Surrogate-model predictions

| formula | functional | remark | work per unit area to separate the interface into two free surfaces [J/m2] |
|---|---|---|---|
| tetragonal Pd₄S(100) on monoclinic BiO₂(100) | ML-r²SCAN+rVV10 | this method failed a lab check: work of separation | 1.7 |
| B2 HoMg(110) on orthorhombic PdGe(111) | ML-r²SCAN+rVV10 | - | 2.9 |
| orthorhombic BaAg₂(112) on fcc Cu(100) | ML-r²SCAN+rVV10 | - | 2.1 |
| cubic YIr₂(110) on perovskite GdGaO₃(001) | ML-r²SCAN+rVV10 | this method failed a lab check: work of separation | 2.2 |